A fitted model's guesses for known or invented materials.

Calculations on ScZnON [P-1] with ML-DFT (r2SCAN) yield an estimated bandgap of 2.34 eV. Calculations on a-Si23Ba11.7Al3O62.3 with ML-r2SCAN+rVV10 (remark: a learned potential made the glass) yield a ρ of 3.56 g cm⁻³. Calculations on the (0001) dolomite-type SrMgC₂O₆ surface with ML-DFT (r2SCAN) yield a surface energy per unit area of 0.77 J m-2. Calculations on GaTaSr₄Se₅ [P-6m2] with ML-DFT (r2SCAN) yield a compression modulus of 47.2 GPa. With ML-hybrid DFT (HSE06), we obtain for Rh₂AlPaLa₁₀ [I4/mmm] an estimated bandgap of 0.00 eV. Calculations on a-S₇₁Sb₂₃Te₆ with ML-r2SCAN+rVV10 (remark: a learned potential made the glass) yield a ρ of 3.52 g cm⁻³. With ML-r2SCAN+rVV10, we obtain for the (102) SnGa₂Te₄ surface [I-4] a surface energy per unit area of 0.34 J m-2. Calculations on P63/mmc La(0001) on I41/amd GdVO4(110) with ML-r2SCAN+rVV10 with HSE06 band edges (remark: this method failed a lab check; 4f levels left out) yield an Ec − EF at the interface of 0.40 eV. With ML-r2SCAN+rVV10, we obtain for Rb₂Ge₂S₃ [C2/m] a compression modulus of 20.7 GPa. With ML-DFT (r2SCAN), we obtain for In₂Zn₂Mg₃Ge₄ [P-3m1] a compression modulus of 58 GPa. Calculations on LiSiC₂ [I-4m2] with ML-DFT (r2SCAN) yield a static εr of 10.4. With ML-DFT (r2SCAN), we obtain for Au₂Rh₂Pt₇Nb₂Ba [Pmmn] a plasma frequency ωp of 3.06 eV.